Estimates, from a fitted model

For each compound: ML-estimated Young's modulus [GPa]; ML-estimated shear modulus [GPa]
DyRe9Ge3 (R32) 248, 95
Hf0.1Ti0.9 120, 46.0
Sr0.3Eu0.7 18.0, 7.6
BaZrWC3 197, 80
ordered Al0.5In0.5Cu 119, 45.2
V2FeSi 272, 103
Si0.95Ge0.05C1.017B0.015 414, 179
Ti3Mg2C3N2 310, 127